# Machine-learning estimates for possibly hypothetical materials (not calculations)

## WNi4/β-Ga2O3 (-201)
ML-DFT-r2SCAN results
interface energy: 2.09 J/m²

## RhIn/ZnO (10-10)
ML-DFT-r2SCAN results
interface energy: 1.14 J/m²

## NbMnGe on AlGaSb2(001)
ML-DFT-r2SCAN results
interface energy: 1.42 J/m²

## AuGa/α-Ga2O3 (0001)
ML-DFT-r2SCAN results
interface energy: 1.02 J/m²

## AuGa/InP (001)
ML-DFT-r2SCAN results
interface energy: 0.59 J/m²

## ScRu on diamond(001)
ML-DFT-r2SCAN results
interface energy: 2.96 J/m²

## MnSi on diamond(111)
ML-DFT-r2SCAN results
interface energy: 3.94 J/m²

## PtTe on H-terminated diamond(111)
ML-DFT-r2SCAN results
interface energy: -0.41 J/m²

## Tb/α-Ga2O3 (11-20)
ML-DFT-r2SCAN results
interface energy: -7.10 J/m²

## ScPd on 4H-SiC(0001)
ML-DFT-r2SCAN results
interface energy: 1.49 J/m²

## ScB12/Si (111)
ML-DFT-r2SCAN results
interface energy: 1.32 J/m²

## Ir/ZnO (0001)
ML-DFT-r2SCAN results
interface energy: 2.38 J/m²

## ErS/AlN (0001)
ML-DFT-r2SCAN results
interface energy: 1.18 J/m²

## Li/6H-SiC (0001)
ML-DFT-r2SCAN results
interface energy: 1.21 J/m²

## Co2Si/Si (001), with Mg segregation
ML-DFT-r2SCAN results
interface energy: 0.62 J/m²

## Hf2Ga3/AlN (0001)
ML-DFT-r2SCAN results
interface energy: 2.07 J/m²